Surrogate-model predictions for materials that may not exist (not first-principles results):

ML-r²SCAN predicts that Ir7Ga (space group No. 225) has a C12 of 240 GPa.

ML-r²SCAN predicts that Gd3YSc4O12 (space group No. 6) has a modulus of hydrostatic compression of 178 GPa.

ML-r²SCAN predicts that a Zn2LaRuO6(010) slab (space group No. 7) has a predicted surface bandgap Eg of 0.91 eV.

ML-r²SCAN gives TmRh2N2 (space group No. 139) a C66 of 131.4 GPa.

ML-r²SCAN gives LaPtAl2 (space group No. 109) a small-sphere absorption in water over the 400–700 nm range of 21.5 μm²/μm³.

ML-r²SCAN gives Nb5Fe4 (space group No. 193) a specific heat cv at 298 K of 0.301 J/(g K).

ML-r²SCAN gives BaRu2O2 (space group No. 141) an absolute spin polarisation at the Fermi level of 2.1 %.

ML-HSE06 gives BaLaHf2O5As (space group No. 26) a predicted minimum direct band gap of 2.13 eV.

ML-r²SCAN predicts that Ba3In7Pd6Pt3 (space group No. 187) has a C11 of 113 GPa.

ML-HSE06 predicts that CsRbTlAlO4 (space group Cmm2) has a predicted band gap with SOC of 3.14 eV.

ML-r²SCAN predicts that Zr5Ta4Zn4FeRh2 (space group No. 38) has an Im ε_inter at ħω = 1 eV of 45.3.

ML-r²SCAN + SOC gives BaScGe4N7 (space group No. 61) a valence-band spin-splitting coefficient α of 0.0000 eV Å.